Approximate values from a learned model (not calculations).

* rhombohedral SrLaCuZn [#160]: ML-r2SCAN+rVV10 optical reflectivity R at 650 nm 67.8 %
* tetragonal Al5SiSb [#123]: ML-DFT-r2SCAN optical reflectivity R at 650 nm 70.9 %
* tetragonal ThBi4Pd2 [#136]: ML-DFT-r2SCAN optical reflectivity R at 650 nm 60.0 %
* monoclinic Sr2AlGe [#11]: ML-DFT-r2SCAN optical reflectivity R at 650 nm 42.3 %
* cubic SmRu4Sb12 [#204]: ML-DFT-r2SCAN optical reflectivity R at 650 nm 49.9 %
* hexagonal YIr6Ge3Si [#187]: ML-DFT-r2SCAN optical reflectivity R at 650 nm 49.5 %
* orthorhombic BaPtInGa2 [#44]: ML-DFT-r2SCAN optical reflectivity R at 650 nm 65.6 %
* Y7GeS5 [Cmcm]: ML-DFT-r2SCAN optical reflectivity R at 650 nm 58.3 %
* tetragonal SbPt9Y2 [#123]: ML-DFT-r2SCAN optical reflectivity R at 650 nm 54.3 %
* monoclinic Mg3Ag2Si4 [#12]: ML-DFT-r2SCAN optical reflectivity R at 650 nm 45.3 %
* orthorhombic TbIrTl [#62]: ML-DFT-r2SCAN optical reflectivity R at 650 nm 51.9 %
* tetragonal Mg6Ta2ZnCoSn4 [#107]: ML-DFT-r2SCAN optical reflectivity R at 650 nm 55.3 %
* Y2V2Ta3 [C2/m]: ML-DFT-r2SCAN optical reflectivity R at 650 nm 55.6 %
* Sc3ZrNi [C2/m]: ML-DFT-r2SCAN optical reflectivity R at 650 nm 55.0 %
* rhombohedral Li2GaS [#166]: ML-DFT-r2SCAN optical reflectivity R at 650 nm 44.1 %
* orthorhombic Ga5Si [#65]: ML-DFT-r2SCAN optical reflectivity R at 650 nm 89.3 %
* hexagonal Pd2BiTe [#187]: ML-DFT-r2SCAN optical reflectivity R at 650 nm 71.0 %
* Mg5AuZn4 [P4/mmm]: ML-DFT-r2SCAN optical reflectivity R at 650 nm 90.6 %
* hexagonal MnZn9Au2 [#176]: ML-DFT-r2SCAN optical reflectivity R at 650 nm 68.9 %
* monoclinic Hf3TiSe [#12]: ML-DFT-r2SCAN optical reflectivity R at 650 nm 53.6 %
* orthorhombic Na4Al5Ga5SnBi [#55]: ML-DFT-r2SCAN optical reflectivity R at 650 nm 61.6 %
* rhombohedral Zr8C5N3 [#166]: ML-DFT-r2SCAN optical reflectivity R at 650 nm 24.3 %
* tetragonal LaCu2AlGe [#129]: ML-DFT-r2SCAN optical reflectivity R at 650 nm 46.6 %
* orthorhombic VCrNiCo [#47]: ML-DFT-r2SCAN optical reflectivity R at 650 nm 61.2 %